Machine-learning estimates for known or invented materials (not first-principles results).

We ran ML-r²SCAN+rVV10 on amorphous Si48C22N21B9 at 2.024 g/cm³ (remark: a learned potential made the glass) and found that its formation energy is -0.1 eV/atom.
We ran ML-r²SCAN+rVV10 on amorphous As29Ge42Te29 (remark: a learned potential made the glass) and found that its formation energy is 0.1 eV/atom.
When a-Nb33Si32As35 (at.%) is calculated with ML-r²SCAN+rVV10 (remark: a learned potential made the glass), the formation energy is -0.3 eV/atom.
When a-(ZrO2)0.509(Sc2O3)0.174(HfO2)0.248(Al2O3)0.068 is calculated with ML-r²SCAN+rVV10 (remark: a learned potential made the glass), the formation energy is -3.7 eV/atom.
We ran ML-r²SCAN+rVV10 on amorphous Si90Sr5In5 oxide (remark: a learned potential made the glass) and found that its formation energy is -2.9 eV/atom.
When a-(Al2O3)0.558(B2O3)0.212(GeO2)0.23 is calculated with ML-r²SCAN+rVV10 (remark: a learned potential made the glass), the formation energy is -2.8 eV/atom.
When a-Ge22Te48S30 (at.%) is calculated with ML-r²SCAN+rVV10 (remark: a learned potential made the glass), the formation energy is -0.1 eV/atom.
We ran ML-r²SCAN+rVV10 on a-B27Te57O8H8 (at.%, density 2.171 g/cm³) (remark: a learned potential made the glass) and found that its formation energy is 0.0 eV/atom.
When a-(GeO2)0.57(SrO)0.43 is calculated with ML-r²SCAN+rVV10 (remark: a learned potential made the glass), the formation energy is -2.4 eV/atom.
When a-Si17Se48S35 (at.%) is calculated with ML-r²SCAN+rVV10 (remark: a learned potential made the glass), the formation energy is -0.2 eV/atom.
We ran ML-r²SCAN+rVV10 on a-(TiO2)0.421(ZrO2)0.409(Al2O3)0.17 (remark: a learned potential made the glass) and found that its formation energy is -3.4 eV/atom.
We ran ML-r²SCAN+rVV10 on a-As35Te19Se46 (at.%) (remark: a learned potential made the glass) and found that its formation energy is 0.0 eV/atom.